{"formula": "MgNi2Se4", "sg": "P42/m", "case": "neutral vacancy on the Mg sublattice (VMg), Mg-rich chemical potentials", "xc": "ML-r²SCAN+U", "ΔE_f [eV]": 3.75}